Predictions of a model fitted to DFT for materials that may not exist

## tetragonal chromium tungsten silicide CrW$_{4}$Si$_{3}$(112) slab (I4/mcm, tetragonal)
ML-r2SCAN results
vacuum work function: 4.37 eV

## tetragonal intermetallic MnTa$_{3}$(102) slab (P4/mmm, tetragonal)
ML-r2SCAN results
vacuum work function: 4.57 eV

## Fe9Ge4Pt10Au15 (P-1), (111) surface
ML-r2SCAN results
vacuum work function: 4.85 eV

## orthorhombic intermetallic NbCuHf(132) slab (Cmme, orthorhombic)
ML-r2SCAN results
vacuum work function: 4.27 eV